Estimates, from a fitted model

For each compound: ML-estimated melting point [kelvin]; ML-estimated heat of formation [eV/atom]; ML-estimated shear modulus [GPa]
BeTe2 = 1132 -0.31 27.9
KCl0.9Br0.1 = 989 -2.25 9.1
Ti1.7Ge0.3O4 = 1782 -3.07 84
In2Ni = 1048 -0.20 39.7
Na4RuW4O16 = 1094 -2.13 25.2
K6Cu3HgI14 = 621 -0.96 5.5
HfZn3Co2S3O16 = 1257 -1.89 39.1
Tl3NdCl6 = 755 -1.70 9.6
Ir26Co8In9 = 1648 -0.07 92
Te7Si5 = 713 -0.15 10.1
Er6Si7O23 = 2084 -3.56 66
Fe2.99Sm0.01O4 = 1596 -1.65 60
CaZr(PO4)2 = 1723 -3.15 54
SOF2 = 164 -1.56 3.64
RbCa2Cl5 = 973 -2.63 9.6
MgGeSb2 = 771 -0.16 19.7
Li3CrC6N6 = 676 -0.15 11.6
Ru2O3 = 1638 -1.00 95
Fe5KO8 = 1601 -1.76 53
BrCl = 219 -0.12 4.62
MoCl4 (No. 141) = 578 -1.02 10.0
ZnSb3 = 733 -0.07 25.8
Zn2As = 936 -0.17 26.4
Sr3Se4 = 1451 -1.93 21.4
Co3Sn7 = 1098 -0.11 58
Rb3ZnBr5 = 785 -1.81 6.6
PtFe2 = 1675 -0.15 62
NiSn2 = 1014 -0.24 36.6
Li2Eu = 631 -0.03 6.2
Lu2Se3 = 2003 -2.02 28.7
RbCaI3 = 845 -1.82 7.0
Cs3PrBr6 = 1035 -2.18 6.0